Read every value below as a machine-learned estimate of what the stated method would give, not as a calculation or measurement. Some random noise has been added.

Applied to the nearest-neighbour configuration of an extra Li atom between lattice sites and an interstitial N atom in SiGe, ordered as zinc blende (the real alloy is random) (remark: all defects neutral), ML-estimated HSE06 gives the pairwise binding energy as 1.70 eV.
Note that the ML-estimated r2SCAN+rVV10 work of separation after relaxation for the Pt(111)/rhenium trioxide-type ReO3(110) interface with Cl impurities at 1.3e15 cm⁻² (remark: this method has passed no lab check, and failed one on pairs that react) is about 0.8 J/m2.
Turning to the amorphous Ta0.7Ga0.3O2.2/Si(001) heterointerface hosting one B atom in place of a host Si atom (remark: an idealized interface; a learned potential made the glass), the ML-estimated r2SCAN segregation energy per atom (most stable interface position minus a position inside the semiconductor) amounts to -0.30 eV.
Q: What is the ML-estimated HSE06 defect-pair binding energy for a defect pair in wurtzite BeO with one Se atom in place of a host O atom next to the Ni-on-Be substitution (remark: all defects neutral)? A: about 1.3 eV.
